Estimates, from a fitted model

# ML-estimated formation enthalpy [eV/atom]; ML-estimated Debye temperature [K]; ML-estimated temperature of fusion [K]
NaH3F4 -2.04 306 335
Lu3Ga3Cu2Se2O15 -2.19 370 1500
La3Al5O12 -3.62 576 2071
SrRuF6 -2.81 314 927
Ti2CuAu -0.28 317 1402
Hf2F -1.69 306 2072
GaBF5 -2.83 204 357
InRh2 (P63/mmc, #194) -0.30 274 1652
EuBr3 -2.03 149 879
Pr3Si4 -0.79 349 1665
Zr3Ga -0.41 325 1813
BaCd5 -0.24 191 865
VFe2 -0.12 494 1734
Ta3Ag2Bi5Te16 -0.27 142 1022
HoO2 (Pna21, #33) -3.41 423 2358
K2Se2 -1.10 188 876
Sb3F8 -2.33 211 580
CoS4Te -0.24 281 833
K2MgO2 -2.03 392 1320
Na5Ho4Si4O16F -3.29 490 1795
ZnAsO5H3 -1.38 352 774
Gd5Te9 -1.44 201 1676
Te0.6MnSe0.4 -0.64 184 1347
InCr2 0.15 398 1444